compound  functional  remark  work of separation [J/m²]
Au(111) on NbC(110) (rock salt structure)  ML-r2SCAN+rVV10  this method failed a lab check  2.81